These calculated values have been blurred a little, so none is exact.

Checked the approximate r2SCAN+rVV10 with HSE06 band edges hole barrier from the lower sheet into the upper for a vertical PtSeS/PtTeSe heterostructure of monolayers (remark: this method failed a lab check: barrier for holes) and got 0.37 eV.
If approximate DFT (r2SCAN) is used for As migration by the interstitial mechanism in CaF2 (Fm-3m, fluorite-type, charge -1), the resulting migration barrier (within the (1 1 1) plane) is about 0.2 eV.
The table lists the approximate DFT (r2SCAN) migration barrier (in all three dimensions) for helium hopping between interstitial positions in bixbyite scandium oxide (Ia-3, net charge 0) as 0.91 eV.
In the approximate DFT (r2SCAN) description of the S_C–V_C complex in 4H-silicon carbide, the lowest energy found relative to the nearest pair (charge +2, 4.36 Å apart) is 1.07 eV.
The table lists the approximate hybrid DFT (HSE06) energy relative to the main interface site (in place of Ge, in the interior of Ge) for Sn substituting for Ge or Si at the interface of Ge grown on Si0.25Ge0.75(001) (1.59·10¹⁴ at./cm²) (remark: the alloy is an ordered stand-in) as about -0.02 eV.
If you need the partition energy (inside In0.5Ga0.5As less inside InP) for Se_As or Se_P at the In0.5Ga0.5As/InP(001) interface (1.43·10¹⁴ at./cm²), approximate DFT (r2SCAN) gives about -0.01 eV.
We consider P63/mmc MoS2(0001) on Cmcm CaPtO3(010), for which the approximate r2SCAN+rVV10 with HSE06 band edges conduction offset (film less substrate) is -1.78 eV.
Question: For Mn replacing Al, Ga or In at the interface of In0.5Al0.5As grown on (001) In0.5Ga0.5As (1.44·10¹⁴ at./cm²), what is the partition energy (inside In0.5Al0.5As less inside In0.5Ga0.5As) in approximate hybrid DFT (HSE06)? Answer: 0.06 eV.
In the case of a (10-11) grain boundary in Ru with S for its tight atom, the segregation energy per defect from approximate DFT (r2SCAN) is -1.50 eV.
Applied to vacancy-mediated rhenium diffusion on the copper sublattice in fcc copper (Fm-3m) (remark: The lowest form has the vacancy as far from the guest as the definition allows, so they may repel, and be kept together only by the definition), approximate DFT (r2SCAN) gives the vacancy formation energy as about 1.36 eV.
System: vacancy-mediated copper diffusion on the silver sublattice in fcc silver (Fm-3m); functional: approximate DFT (r2SCAN); solute-vacancy binding energy (positive if they attract): about -0.01 eV.
In this work, the top of the highest hop in which the guest moves for vacancy-mediated gallium diffusion on the indium sublattice in zinc-blende indium phosphide (F-43m, triply negative) at the approximate DFT (r2SCAN) level is about 1.84 eV.
